# Properties predicted by machine learning for materials that may not exist

ML-r2SCAN meta-GGA run on ordered Zr₀.₅Ti₀.₅Pt₃ (space group P6₃/mmc, No. 194) finished: bulk modulus K = 250 GPa
ML-r2SCAN+rVV10 run on C₁₂H₁₂Cl₂CoTe₂ (space group P1̄, No. 2) finished: predicted electronic band gap = 1.36 eV
ML-r2SCAN meta-GGA run on CsNa₂AlO₃(010) surface (space group C2/m, No. 12), from the bulk band edges finished: ionization potential = 3.08 eV
ML-r2SCAN meta-GGA run on AlCu on amorphous ZrO2 (remark: a learned potential made the glass) finished: work per unit area to separate the interface without relaxation = 1.86 J/m2
ML-r2SCAN+rVV10 run on Hf₂AsTi₂ bilayer (remark: this method failed a lab check) finished: work of separation = 0.412 J/m2
ML-r2SCAN meta-GGA run on AlGaN₂(101̄0)/Zr₂Si interface finished: interfacial energy = 0.17 J/m2
ML-r2SCAN meta-GGA run on Nb₂Ge (space group Pnma, No. 62) finished: plasma energy = 3.14 eV
ML-r2SCAN meta-GGA run on stannite Ag₂ZnSiS₄ finished: ε_elec from r2SCAN = 5.83